Neural-network predictions (not simulated directly)

Calculations on calcium-site lithium (Li(Ca)) in Ba₂CaBi₂ [Cmc2₁, orthorhombic] (defect formation energy minimized over growth conditions) with ML-r²SCAN+rVV10 with HSE06 band edges (remark: further charges may be stable) yield a formation energy with Fermi level in mid gap of 0.64 eV.
Calculations on interstitial hydrogen (Hᵢ) in ordered In₀.₂₅Ga₀.₅Al₀.₂₅Sb₀.₁₂₅As₀.₈₇₅ [Pm, monoclinic] with an ML model of the study of a defect (r²SCAN+rVV10, against HSE06's band edges) (remark: further charges may be stable) yield a defect's formation energy in mid-gap, under the growth that favours it of 1.87 eV.
With ML-r²SCAN with HSE06 band edges, we obtain for beryllium-site copper (Cu(Be)) in Zn₃BeSe₄ [P4̄3m, cubic] (defect formation energy minimized over growth conditions) (remark: further charges may be stable) a formation energy with Fermi level in mid gap of -0.12 eV.
With ML-r²SCAN with HSE06 band edges, we obtain for interstitial O in Na2Li2UO5 [I4/m] (in the growth that favours it most) (remark: further charges may be stable) a formation energy with Fermi level in mid gap of 2.01 eV.
Calculations on boron-site beryllium (Be(B)) in Ag₂BiBS₄ [P3̄m1, trigonal] (defect formation energy minimized over growth conditions) with ML-r²SCAN with HSE06 band edges (remark: further charges may be stable) yield a formation energy with Fermi level in mid gap of 0.06 eV.
With ML-r²SCAN with HSE06 band edges, we obtain for antimony-site terbium (Tb(Sb)) in IrSb₂ [P2₁/c, monoclinic] (defect formation energy minimized over growth conditions) (remark: further charges may be stable) a formation energy with Fermi level in mid gap of 2.06 eV.
Calculations on Te on Sb's site in SeSb4O7 [P21/m] (in the growth that favours it most) with ML-r²SCAN+rVV10 with HSE06 band edges (remark: further charges may be stable) yield a formation energy with Fermi level in mid gap of 0.84 eV.
With ML-r²SCAN with HSE06 band edges, we obtain for oxygen-site hydrogen (H(O)) in Ag₂Ti₆O₁₃ [Cmc2₁, orthorhombic] (defect formation energy minimized over growth conditions) (remark: further charges may be stable) a formation energy with Fermi level in mid gap of 1.75 eV.